ML-r²SCAN+rVV10 gives (La2O3)0.67(P2O5)0.223(Al2O3)0.049(ZrO2)0.058 glass (remark: a learned potential made the glass) a dens. of 5.5 g/cm³. ML-r²SCAN predicts that Y4SiSe2S [P2/m] has an incompressibility of 80 GPa. ML-r²SCAN+rVV10 gives (GeO2)0.5(Al2O3)0.136(HfO2)0.227(TiO2)0.136 glass (remark: a learned potential made the glass) a modulus of elasticity of 97 GPa. ML-r²SCAN predicts that crystalline Zr3W on amorphous SiO2 (remark: a learned potential made the glass) has an unrelaxed work of separation of 3.2 J/m2.